Machine-learning estimates, not calculations

formula & method & separation work [J m⁻²] \\
\hline
PtAl (111) (P213) on Co2MnSi (111) (Fm-3m) & estimated r2SCAN+rVV10 & 4.6 \\
NdTe (100) (Fm-3m) on NiB (010) (Cmcm) & estimated r2SCAN+rVV10 & 1.8 \\